Estimates, from a fitted model

# ML-estimated volume per atom [Å^3]
Y3Ge2ClO8 (space group C2/c): 14.20
BaZnRu2O6: 12.69
KLa3Sb5: 32.8
SmAlAu: 21.3
AgAuO: 17.12
Y3Ba8H24: 15.81
NbCrCl6: 24.4
PdH4N4O6 (space group C2/c): 11.03